Surrogate-model predictions

When F on O's site next to In on Hf's site in HfO2 (Pca21) is calculated with ML-predicted HSE06, the binding energy of the complex (positive = bound) for neutral defects is 5.48 eV.